ML-r²SCAN predicts that ZnTe2O7 [P-1] has a vibrational free energy (100 K) of 71 meV/atom.